# ML estimates for known or invented materials (not calculations)

Ta2Mn2Ba3O12 [Pn-3m, cubic]; ML-r²SCAN+U; mean electron mass 0.59 m_e